{"compound": "Rb2SOF4", "space_group": "Cmcm", "method": "ML-GW (G0W0 from r2SCAN)", "predicted electronic band gap [eV]": 8.9}